Surrogate-model predictions for possibly hypothetical materials

ML-r2SCAN+rVV10 gives C13H15BrF4P2 (No. 9) an electron density-of-states effective mass of 5.9 m_0. ML-r2SCAN+rVV10 gives CsTlTiBr6 (Pnnm) an electron density-of-states effective mass of 7.6 m_0. ML-r2SCAN+rVV10 predicts that Ra2OTe (No. 63) has an electron density-of-states effective mass of 0.37 m_0. ML-r2SCAN+rVV10 predicts that Hg3ZnBr8 (R-3m) has an electron density-of-states effective mass of 0.30 m_0. ML-r2SCAN gives YHf3O3N3 (R-3) an electron density-of-states effective mass of 2.62 m_0. ML-r2SCAN predicts that K2UF8 (No. 139) has an electron density-of-states effective mass of 36 m_0. ML-r2SCAN+U predicts that MnGa2MoO6 (No. 1) has an electron density-of-states effective mass of 4.5 m_0. ML-r2SCAN gives GaZrNbO6 (No. 150) an electron density-of-states effective mass of 2.60 m_0.